ML estimates for materials that may not exist (not simulated directly).

Formula	Symmetry	Functional	Remark	Result
P6/mmm YCu5(0001) on Cmcm AgCuS(110)	-	ML-r²SCAN+rVV10	this method failed a lab check	work of separation 2.1 J/m²
SnO monolayer on a TiS2 electrode	-	ML-r²SCAN+rVV10 with HSE06 band edges	this method failed a lab check	electron barrier 3.2 eV
AlAs/In0.5625Ga0.4375As0.8125Sb0.1875, (001) orientation, at the in-plane lattice constant of AlSb	-	ML-HSE06 with spin–orbit coupling	this method failed a lab check	electron barrier from the first layer into the second -0.7 eV
H10C8NO	F-43m	ML-r²SCAN+rVV10	-	energy of formation -0.1 eV per atom
β-Al2O3/β-(AlxGa1−x)2O3 (x = 0.125), (010) orientation, at the in-plane lattice constant of β-Al0.25Ga1.75O3	-	an ML model of a dielectric-dependent hybrid with spin–orbit coupling	this method failed a lab check	electron barrier from the first layer into the second -1.8 eV
a-Ga32.8Sc4.8La2.4O60	-	ML-r2SCAN meta-GGA	a learned potential made the glass	estimated gap with tail states 3.4 eV
amorphous Mg41Si33Al16Ta10 oxide	-	ML-HSE06 hybrid DFT	a learned potential made the glass	estimated gap with tail states 5.3 eV
I4/mmm Gd2BiO2(001) on P212121 BaGeO3(001)	-	ML-r²SCAN+rVV10 with HSE06 band edges	this method failed a lab check; 4f levels left out	electron barrier 0.1 eV